Within ML-r2SCAN+U+rVV10, CeCrF6 (cerium chromium fluoride) (No. 149) (calculated at 300 K) is found to have an isotopically pure lattice thermal conductivity of 2.89 W/(m K).